Zn5BPd5Rh (space group P4/mmm) was studied in ML-r2SCAN, where its formation enthalpy equals -0.47 eV/atom.
The (010) surface of Ba₂ZnZrTe₅ (space group Cmc2₁) was studied in ML-r2SCAN+rVV10, where its surface energy σ equals 0.45 J m⁻².